Machine-learning estimates, not calculations

{"compound": "IGZO", "space_group": "P2/m, no. 10", "system": "gallium–silver defect pair (Ga(Zn)–Ag(Ga)), ordered alloy structure", "method": "ML-estimated DFT-HSE06", "association energy for (Ag(Ga)–Ga(Zn))^0 formed from Ag(Ga)^- + Ga(Zn)^+ (isolated defects minus complex) [eV]": 0.52}
{"compound": "monoclinic zirconia", "system": "carbon–yttrium defect pair (C(i)–Y(Zr))", "method": "surrogate DFT-HSE06", "association energy for neutral defects (isolated defects minus complex) [eV]": 3.11}
{"compound": "zinc-blende GaAs", "space_group": "F-43m", "system": "La on Ga's site next to interstitial Li", "method": "ML-estimated DFT-HSE06", "association energy for neutral defects (isolated defects minus complex) [eV]": 0.16}
{"compound": "2H-molybdenum disulfide", "system": "sodium–selenium defect pair (Na(i)–Se(S))", "method": "ML-predicted DFT-HSE06", "association energy for Fermi energy at mid-gap (isolated defects minus complex) [eV]": -0.06}